{"formula": "potassium manganese barium fluoride KMnBaF₇", "sg": "Cm", "xc": "ML-r2SCAN+U and HSE06", "birefringence": 0.026}